Machine-learning estimates, not calculations

P63/mmc NiAs(10-10) on P3121 Te(10-10)
functional: estimated r2SCAN+rVV10
remark: this method failed a lab check: work of separation
work of separation: 0.5 J/m²

P6/mmm NdGa2(0001) on P-6m2 InSe(0001)
functional: estimated r2SCAN+rVV10
remark: this method failed a lab check: work of separation
work of separation: 2.1 J/m²

Fd-3m La2Zr2O7(110) on Fm-3m SnTe(110)
functional: estimated r2SCAN+rVV10
work of separation: 0.5 J/m²

monoclinic Ni3Sn4(100)/D03-ordered Fe3Al(100) interface
functional: estimated r2SCAN+rVV10
work of separation: 3.9 J/m²

Fd-3m YPt2(100) on P63/mmc Sr(0001)
functional: estimated r2SCAN+rVV10
work of separation: 2.2 J/m²

I4/mmm Ca4Bi2O(001) on F-43m BAs(100)
functional: estimated r2SCAN+rVV10
work of separation: 1.2 J/m²

P4/nmm Ta2Se(001) on I4/mmm NbGa3(101)
functional: estimated r2SCAN+rVV10
work of separation: 0.7 J/m²

inverse perovskite Ti3InN(111)/rhombohedral Ba3As2O8(0001) interface
functional: estimated r2SCAN+rVV10
remark: this method failed a lab check: work of separation
work of separation: 1 J/m²

tetragonal CuAu(001)/cubic NaCl(100) interface
functional: estimated r2SCAN+rVV10
remark: this method failed a lab check: work of separation
work of separation: 0.5 J/m²

cubic LuRh2(111)/tetragonal Ta2Si(112) interface
functional: estimated r2SCAN+rVV10
work of separation: 5.6 J/m²

P63/mmc ZrNi3(0001) on P63/mmc Mg(10-10)
functional: estimated r2SCAN+rVV10
work of separation: 2.7 J/m²

tetragonal Ta2B(001)/tetragonal MnPd(001) interface
functional: estimated r2SCAN+rVV10
work of separation: 4.9 J/m²

P-6m2 WC(10-10) on I41/amd NbBO4(110)
functional: estimated r2SCAN+rVV10
remark: this method failed a lab check: work of separation
work of separation: 1.3 J/m²

orthorhombic ZnCl2(010)/orthorhombic Rh2S3(100) interface
functional: estimated r2SCAN+rVV10
work of separation: 1 J/m²

Cmcm ZrSi(001) on Pm-3m ScRh3(111)
functional: estimated r2SCAN+rVV10
work of separation: 4 J/m²

La(001)/B-terminated NbB2(0001) interface
functional: estimated r2SCAN+rVV10
remark: this method has passed no lab check, and failed one on pairs that react
work of separation: 4 J/m²

trigonal Sc2C(0001)/cubic NiAl(110) interface
functional: estimated r2SCAN+rVV10
work of separation: 3.3 J/m²

CuAu(101)/Ti-terminated Ti5Si3(0001) interface
functional: estimated r2SCAN+rVV10
remark: this method has passed no lab check, and failed one on pairs that react
work of separation: 3.4 J/m²

Cmcm YGe(010) on Fm-3m Pd(110)
functional: estimated r2SCAN+rVV10
work of separation: 4.3 J/m²

P63/mmc Tc(0001) on I4/mcm Nb5Si3(110)
functional: estimated r2SCAN+rVV10
work of separation: 4.5 J/m²

α-Tl(0001)/tetragonal Ti5Te4(110) interface
functional: estimated r2SCAN+rVV10
work of separation: 0.6 J/m²

monoclinic Ti8Se3(001)/cubic FeCo(110) interface
functional: estimated r2SCAN+rVV10
work of separation: 3.7 J/m²

orthorhombic Ca2SiO4(010)/layered hexagonal MgMoN2(0001) interface
functional: estimated r2SCAN+rVV10
work of separation: 2.2 J/m²

hexagonal PtSb(10-10)/Td-TaIrTe4(001) interface
functional: estimated r2SCAN+rVV10
work of separation: 0.4 J/m²